Estimates for ideal, clean interfaces

## Re (101̄0) [P6₃/mmc]/VB (111) [Cmcm]
ML-estimated r2SCAN+rVV10 results
work of separation W_sep: 5.22 J/m^2

## P63/mmc MnBi(10-10) on Fm-3m CaF2(110)
ML-estimated r2SCAN+rVV10 results
remark: this method failed a lab check: work of separation
work of separation W_sep: 0.26 J/m^2

## Be (0001) [P6₃/mmc]/La (100) [Fm3̄m]
ML-estimated r2SCAN+rVV10 results
work of separation W_sep: 2.57 J/m^2

## LaBr₃ (101̄0) [P6₃/m]/TlI (010) [Cmcm]
ML-estimated r2SCAN+rVV10 results
work of separation W_sep: 0.23 J/m^2